| Formula | Symmetry | Functional | Result |
|---|---|---|---|
| Mg₄MoGe | #143 | ML-r2SCAN meta-GGA | plasma frequency ωp 2.84 eV |
| Pd₃Ba₄ | #39 | ML-r2SCAN meta-GGA | plasma frequency ωp 1.68 eV |
| ZnFe2IrPd7Rh | P-1 | ML-r2SCAN meta-GGA | plasma frequency ωp 3.49 eV |
| SrYHf3Sc3Ni8 | P-3m1 | ML-r2SCAN meta-GGA | plasma frequency ωp 3.84 eV |
| RhNi₃Y₂P₄ | #115 | ML-r2SCAN meta-GGA | plasma frequency ωp 3.40 eV |
| La3Ac4Po8 | R-3m | ML-r²SCAN+rVV10 | plasma frequency ωp 2.77 eV |
| CoFe₃W₂ | #166 | ML-r2SCAN meta-GGA | plasma frequency ωp 3.28 eV |
| ordered Zr₀.₂₅Hf₀.₇₅Mn₂ | #225 | ML-r²SCAN, from the Fermi surface | average Drude plasma frequency 1.97 eV |
| Al₉Au₄Sc₁₁ | #65 | ML-r2SCAN meta-GGA | plasma frequency ωp 2.62 eV |
| Cu₂MgLa | #225 | ML-r2SCAN meta-GGA | plasma frequency ωp 4.84 eV |
| TaCa₃Ba | #194 | ML-r2SCAN meta-GGA | plasma frequency ωp 1.88 eV |
| HfAs₉Si₂ | #123 | ML-r2SCAN meta-GGA | plasma frequency ωp 4.03 eV |